crystal; space group; case; functional; ionization potential [eV]
Y2MgZrO6; P21/c, no. 14; (112)-oriented surface; ML-r2SCAN+rVV10; 6.3
KTlF4; P31, no. 144; (01-11)-oriented surface, from the bulk band edges; ML-DFT (r2SCAN); 8.9